These calculated values have been blurred a little, so none is exact

diamond, O occupying one C site as a nearest neighbour of P on the C sublattice; approximate HSE06; +1/0 thermodynamic level (from VBM) 2.49 eV
HfO2 (space group Pca21), N on O's site next to Ta on Hf's site; approximate HSE06 (remark: some electrons of N_O–Ta_Hf(-4) may be the host's own; some electrons of N_O–Ta_Hf(-5) may be the host's own; N_O–Ta_Hf(-5) may not be converged); -4/-5 ionization level above the VBM 5.58 eV
α-Al2O3, C-on-Al substitution and one Ca atom in place of a host Al atom on neighbouring sites; approximate HSE06; -1/-2 charge-state transition energy above the VBM 5.05 eV
4H-SiC, substitutional Ti on the Si site and the N_i defect on neighbouring sites; approximate HSE06 (remark: Ti_Si–N_i can rearrange into a lower defect); energy of the 0/-1 transition above the valence band top 1.68 eV
monoclinic ZrO2, complex of substitutional Ga on the Zr sublattice and Nb at a Zr site; approximate HSE06; E(-1/-2) − E_VBM 4.63 eV
wurtzite GaN (space group P63mc), C replacing a Ga atom; approximate HSE06; +2/+1 thermodynamic level (from VBM) 0.58 eV
rock-salt MgO, Ga substituting for Mg next to Ti in place of one Mg atom; approximate HSE06; E(+3/+2) − E_VBM 2.28 eV
beta-Si3N4 (space group P63/m), complex of P replacing a Si atom and Ti on the Si site; approximate HSE06; transition level above valence band (0/-2) 3.66 eV
α-quartz SiO2 (space group P3221), B at a site normally held by Si with Mg at a site normally held by Si as its nearest neighbour; approximate HSE06 (remark: the host may rearrange around B_Si–Mg_Si(+2)); transition level for +2/0 relative to the VBM 0.27 eV
bixbyite Y2O3, interstitial H next to interstitial H; approximate HSE06; energy of the 0/-2 transition above the valence band top 3.95 eV
alpha-quartz GeO2, Al substituting for Ge paired with Y at a Ge site; approximate HSE06 (remark: Al_Ge–Y_Ge can rearrange into a lower defect); ε(0/-1) above the valence band maximum 3 eV
diamond cubic Si (space group Fd-3m), nearest-neighbor pair of S substituting for Si and an As_Si substitution; approximate HSE06; +1/0 charge-state transition energy above the VBM 1.7 eV